Predictions of a model fitted to DFT for real and hypothetical materials (not first-principles results).

CaGe2O5 (C2/c), (1 0 -1) slab, from the bulk band edges; ML-HSE06 hybrid DFT; E_vac − E_CBM: 3.54 eV
BaZnAsO4F (Cc), (0 1 0) slab, from the bulk band edges; ML-HSE06 hybrid DFT; E_vac − E_CBM: 2.80 eV
KLi2BO3 (Pnma), (011) surface, from the bulk band edges; ML-HSE06 hybrid DFT; E_vac − E_CBM: -1.09 eV
CsSbBrF3 (P-1), (0 0 1) slab, from the bulk band edges; ML-r2SCAN meta-GGA; E_vac − E_CBM: 2.15 eV
Zn2Al2Se5 (C2), (001) surface, from the bulk band edges; ML-r2SCAN meta-GGA; E_vac − E_CBM: 3.73 eV
Rb2SnAs2S6 (P-3), (10-11) surface, from the bulk band edges; ML-r2SCAN+rVV10; E_vac − E_CBM: 4.23 eV
K2CN2 (C2/m), (3 1 -1) slab, from the bulk band edges; ML-HSE06 hybrid DFT; E_vac − E_CBM: -0.10 eV
NaP7 (Pbcm), (1 1 0) slab, from the bulk band edges; ML-r2SCAN+rVV10; E_vac − E_CBM: 3.20 eV
SrN (C2/m), (0 0 1) slab, from the bulk band edges; ML-r2SCAN meta-GGA; E_vac − E_CBM: 1.58 eV
C7H8CuIV2O (P-1), (0 1 -1) slab, from the bulk band edges; ML-HSE06 hybrid DFT; E_vac − E_CBM: 2.87 eV
RuSeO3F (P21/c), (0 0 1) slab, from the bulk band edges; ML-r2SCAN+U; E_vac − E_CBM: 5.30 eV
GaScTeO6 (P-31c), (10-12) slab, from the bulk band edges; ML-HSE06 hybrid DFT; E_vac − E_CBM: 3.63 eV
CoPtO3 (R-3), (10-14) surface, from the bulk band edges; ML-r2SCAN meta-GGA; E_vac − E_CBM: 4.68 eV
Al2CaC2 (P-3m1), (0001) slab, from the bulk band edges; ML-HSE06 hybrid DFT; E_vac − E_CBM: 1.70 eV
ScOsH5 (Cmcm), (101) surface, from the bulk band edges; ML-r2SCAN meta-GGA; E_vac − E_CBM: 3.62 eV
AuAgBr6 (R-3m), (01-18) slab, from the bulk band edges; ML-r2SCAN meta-GGA; E_vac − E_CBM: 6.14 eV
C6H8CuN6O8 (P21/c), (0 0 1) slab, from the bulk band edges; ML-HSE06 hybrid DFT; E_vac − E_CBM: 4.28 eV
Ca2Si5N8 (Pmn21), (010) surface, from the bulk band edges; ML-r2SCAN meta-GGA; E_vac − E_CBM: 0.84 eV
SnTiO3 (Pnma), (0 0 1) slab, from the bulk band edges; ML-r2SCAN+rVV10; E_vac − E_CBM: 3.70 eV
SrB4O7 (Cmcm), (100) surface, from the bulk band edges; ML-HSE06 hybrid DFT; E_vac − E_CBM: -0.95 eV
Sr2(BO3)F (P-1), (210) surface, from the bulk band edges; ML-HSE06 hybrid DFT; E_vac − E_CBM: 0.08 eV
ZnCeCsS3 (P-1), (0 0 1) slab, from the bulk band edges; ML-HSE06 hybrid DFT; E_vac − E_CBM: 1.04 eV
Na2BiGaTe2Se2 (C2), (101) surface, from the bulk band edges; ML-r2SCAN+rVV10; E_vac − E_CBM: 3.70 eV
SrSn2F6 (C2/c), (110) surface, from the bulk band edges; ML-r2SCAN meta-GGA; E_vac − E_CBM: 2.00 eV